Values estimated by a neural network for known or invented materials.

| Formula | Symmetry | System | Functional | Remark | Result |
|---|---|---|---|---|---|
| Sr9Zn4Ni5Au7 | P42/mnm | - | ML-r²SCAN | - | estimated electronic band gap 0.00 eV |
| Eu3P4WO16 | Fmm2 | - | ML-HSE06 | - | estimated electronic band gap 0.28 eV |
| Y4NbSb3O16 | P-1 | oxygen vacancy diffusion, ion charge: -2, path: the easiest | ML-HSE06 on a learned potential's paths | - | diffusion energy barrier 0.83 eV |
| W(110) deposited on rock salt-type KCl(110) | - | - | ML-r2SCAN+rVV10 with HSE06 band edges | - | electron injection barrier 2.09 eV |
| amorphous Nd0.7Al0.3O1.09N0.27 on 4H-SiC | - | - | ML-r2SCAN with hybrid band edges | a learned potential made the glass; this method failed a lab check; 4f levels left out | CBO (Nd0.7Al0.3O1.09N0.27 relative to 4H-SiC) 0.16 eV |
| Dy2Pt9Ge3 | C2/c | - | ML-HSE06 | 4f levels left out | estimated electronic band gap 0.00 eV |
| GaN/MgxZn1−xO (x = 0.375), pseudomorphic on ZnO(0001) | - | - | ML-HSE06 + SOC | this method failed a lab check | VBO (GaN relative to Mg0.375Zn0.625O) 0.33 eV |
| Al4Sn3O12 | P1 | - | ML-r²SCAN | - | total (electronic + ionic) dielectric constant 11.4 |
| ML h-BN supported on Bi(0001) | - | - | ML-r2SCAN+rVV10 | - | rigid work of separation 0.23 J/m^2 |
| SrAu2Cu | Cmcm | - | ML-r²SCAN | - | B_0 67 GPa |
| cobalt hydroxyphosphate (Co2(PO4)(OH)) | Pnnm | - | ML-HSE06 | - | optical dielectric constant 2.94 |
| ML WS2 supported on NbN(100) | - | - | ML-r2SCAN+rVV10 with HSE06 band edges | this method failed a lab check | electron injection barrier 0.24 eV |
| Ca(TaO)2(PO4)2·4H2O | I4/m | - | ML-HSE06 | - | optical dielectric constant 2.84 |
| Na3Li2Sm10Os5O30(011) slab | P2_1/c | - | ML-r²SCAN | 4f levels left out | E_vac − E_VBM 3.73 eV |
| palladium (Pd) | - | Ga in dilute solid solution | ML-r²SCAN | - | impurity solution energy relative to its pure element -2.02 eV |
| amorphous Sb oxynitride with 32% N | - | - | ML-r²SCAN | a learned potential made the glass | formation energy per atom (ΔE_f) -1.17 eV atom⁻¹ |
| a-Te69Se31 | - | - | ML-r2SCAN+D3 | a learned potential made the glass | formation energy per atom (ΔE_f) 0.10 eV atom⁻¹ |
| KAlSe2 | I4/mcm | - | ML-r2SCAN+rVV10 | without LO-TO splitting | highest Γ-point phonon frequency 415 cm⁻¹ |
| ML GaSe supported on ZrSiTe | - | - | ML-r2SCAN+rVV10 | - | rigid work of separation 0.25 J/m^2 |
| TiN(001) deposited on Pt-ended delafossite-type PtCoO2(0001) | - | - | ML-r2SCAN+rVV10 | this method failed a lab check | interfacial work of separation 4.05 J/m^2 |
| Ra2Al2O5 | Ima2 | oxygen-site chlorine, optimal growth conditions for forming the defect | ML-r2SCAN with HSE06 band edges | further charges may be stable | defect formation energy with E_F halfway between the VBM and CBM 1.61 eV |
| AgMg2SbS4 | I-4 | - | ML-HSEsol | - | estimated electronic band gap 2.05 eV |
| TiZn/Al2O3 interface | - | - | ML-r²SCAN | a learned potential made the glass | unrelaxed work of adhesion 1.82 J/m^2 |
| amorphous La53Si30Al17 oxide | - | - | ML-r²SCAN | a learned potential made the glass | formation energy per atom (ΔE_f) -3.43 eV atom⁻¹ |
| Al5S5Br2Cl3 | P-3m1 | - | ML-rev-vdW-DF2 | - | estimated electronic band gap 2.21 eV |
| CuAu(101) on TiC(110) (rock salt structure) | - | - | ML-r2SCAN+rVV10 | this method failed a lab check | interfacial work of separation 3.09 J/m^2 |
| Ca2Hg2BiBr5 | P-1 | - | ML-r2SCAN and r2SCAN+rVV10 | - | optical dielectric constant 4.76 |
| NaAlIn2Si8Ge2P6 | R-3m | - | ML-r²SCAN | - | electron effective mass 0.35 m₀ |
| Zr2Si/CdS(10-10) | - | - | ML-r2SCAN with HSE06 band edges | this method failed a lab check | electron injection barrier 0.04 eV |
| Ti3VN4 | Pm-3m | - | ML-r²SCAN | - | electrical resistivity at 300 K 34.1 μΩ cm |
| TcOs3(0001) slab | P6_3/mmc | - | ML-r²SCAN | - | WF 5.14 eV |
| ScPt3(111) (Pm-3m) on a CdSe(10-10) (P6_3mc) substrate | - | - | ML-r2SCAN+rVV10 with HSE06 band edges | this method failed a lab check | electron injection barrier 0.09 eV |